Crystal, Space group, System, Theory, Remark, Result
AlPtRhNi, I-4m2, -, ML-r2SCAN, -, plasma frequency 5.11 eV
osmium(0001)/molybdite-structured molybdenum trioxide (100) interface, -, -, ML-r2SCAN+rVV10 with HSE06 band edges, -, barrier height ΦBn 0.40 eV
Ti3Mo on amorphous HfO2, -, -, ML-r2SCAN, a learned potential made the glass, W_sep (unrelaxed) 3.81 J m⁻²
CdxMg1−xTe (x = 0.0625)/Zn0.0625Cd0.9375Se0.125Te0.875 heterostructure (substrate: CdTe(110)), -, -, ML-HSE06 with spin–orbit coupling, this method failed a lab check, VBO (Cd0.0625Mg0.9375Te − Zn0.0625Cd0.9375Se0.125Te0.875) -0.59 eV
BiRuO4, I41md, -, ML-HSE06, -, estimated Eg 0.15 eV
Sc4Bi3Te, R-3m, -, ML-r2SCAN+rVV10, -, estimated Eg 0.00 eV
CoNi10B2C6, P-3m1, (0001) surface, ML-r2SCAN, -, WF 5.09 eV
zinc selenide/GaP1−xSbx (x = 0.0625) heterostructure (substrate: ZnS0.5Se0.5(001)), -, -, ML-HSE06 with spin–orbit coupling, this method failed a lab check, VBO (ZnSe − GaP0.9375Sb0.0625) -0.58 eV
EuLi2GeS4, I-42m, -, ML-r2SCAN, -, electron effective mass m* 0.59 m₀
Fe(OH)2 homobilayer, -, -, ML-r2SCAN+rVV10, this method failed a lab check, work of separation W_sep 0.590 J m⁻²
DyBiO3, Cm, -, ML-r2SCAN and HSE06, -, static dielectric constant 16.0
tungsten diselenide (0001) deposited on boron phosphide (110), -, -, ML-r2SCAN+rVV10, this method failed a lab check, W_sep 0.30 J m⁻²
PtGa2, Cmcm, (130) surface, ML-r2SCAN, -, WF 4.46 eV
Zn2CdBa5, I4/mcm, (321) surface, ML-r2SCAN+rVV10, -, surface formation energy 0.49 J m⁻²
Mg2V2O7, P-1, interstitial Li, ML-DD-RSH-CAM, further charges may be stable, E(+/0) - E_VBM 3.29 eV
amorphous Sb63Nb37 oxide, -, -, ML-r2SCAN, a learned potential made the glass, εs 19.9
amorphous La0.49Hf0.31Zr0.15Ga0.05OxNy (N/(N+O) = 0.16), -, -, ML-r2SCAN+rVV10, a learned potential made the glass, mass per unit volume 7.03 g/cm^3
Zn2PtP2, Fddd, (111) surface, ML-r2SCAN, -, WF 4.68 eV
KCrO2F2, P21/m, at 300 K, ML-r2SCAN+U, -, phonon thermal conductivity of the isotopically pure crystal 1.26 W/(m K)
amorphous Mg43Hf42Zr15 oxynitride with 7% N, -, -, ML-r2SCAN, a learned potential made the glass, εs 17.5
Gd6PuO12, R-3, -, ML-r2SCAN+U, -, E_f -3.63 eV per atom
Pb2Li10O16W4Cl7, P21, -, ML-r2SCAN+rVV10, -, electron effective mass m* 9.2 m₀
WMnBa2O6, Fm-3m, "neutral vacancy on the O sublattice, O-rich growth conditions", ML-r2SCAN+U, -, E_form 5.91 eV
ScAgS2, R3m, (11-26) surface, ML-r2SCAN+rVV10, -, surface formation energy 0.69 J m⁻²
Zn3Lu/zirconia stack, -, -, ML-r2SCAN, a learned potential made the glass; this method failed a lab check, effective work function 3.65 eV
NaPbPt6O8, Pm-3, (100) surface, ML-PBEsol, -, surface formation energy 1.22 J m⁻²
Si0.0625Ge0.9375/AlAs on Al0.125Ga0.875As(110), -, -, ML-HSE06 with spin–orbit coupling, this method failed a lab check, CBO (AlAs − Si0.0625Ge0.9375) 0.01 eV
MgZn4Te5, Cmc21, -, ML-r2SCAN, -, estimated Eg 2.05 eV
Zn5Ru6Ca, P-3m1, -, ML-r2SCAN, -, bulk resistivity at room temperature 51 μΩ-cm
GaBa2SbS5, Pnma, (011) surface, ML-r2SCAN+rVV10, -, VBM depth below vacuum 4.87 eV
AgLa3O5, P21/m, -, ML-r2SCAN, without LO-TO splitting, top zone-centre optical mode 582 cm⁻¹
ML α-In2Se3 (tetrahedral indium down) supported on rhenium(0001), -, -, ML-r2SCAN+rVV10 with HSE06 band edges, this method failed a lab check, barrier height ΦBn 0.14 eV